Predictions of a model fitted to DFT for known or invented materials (not first-principles results).

compound; theory; remark; reversible work per unit area to separate the interface into two free surfaces [J/m^2]
Ga(010) on Nb2O5(100) (B-type pentoxide structure); ML-r2SCAN+rVV10; this method failed a lab check; 0.80
gallium(010)/beryllium aluminate (100); ML-r2SCAN+rVV10; this method failed a lab check; 1.37
lead(001)/VSi-terminated trivanadium silicide (001); ML-r2SCAN+rVV10; this method failed a lab check; 1.95
iron(110)/Sr-terminated strontium hafnate (101); ML-r2SCAN+rVV10; this method failed a lab check; 1.35